formula & space group & case & functional & remark & result \\
\hline
amorphous Co57C31Ta12 oxide & - & - & ML-r²SCAN+rVV10 & a learned potential made the glass & Young's modulus 74 GPa \\
V$_5$W$_4$Os & P4/mmm & - & ML-r²SCAN & - & plasma frequency 6.02 eV \\
interface of Al$_{0.3125}$Ga$_{0.6875}$P$_{0.8125}$Sb$_{0.1875}$ with In$_{0.1875}$Al$_{0.625}$Ga$_{0.1875}$P, strained to AlAs (001) & - & - & ML-HSE06 with spin–orbit coupling & this method failed a lab check & electron barrier from the first layer into the second -0.16 eV \\
Ho2MnGe6 & C2/m & (101) surface & ML-r²SCAN & - & surface energy 0.98 J/m2 \\
K$_4$MnFe$_3$F$_{17}$ & C2/m & - & ML-r²SCAN+U & - & hole mass 12.5 m_e \\
orthorhombic Pt$_{6}$RuIrZn$_{8}$ & P222$_{1}$ & - & ML-r²SCAN & - & bulk modulus 198 GPa \\
Sc2Pt4SnSi3 & P-3m1 & - & ML-r²SCAN & - & plasma frequency 4.58 eV \\
LiMg$_4$V$_3$O$_{12}$ & Pc & - & ML-r²SCAN & without LO-TO splitting & top optical phonon 936 cm-1 \\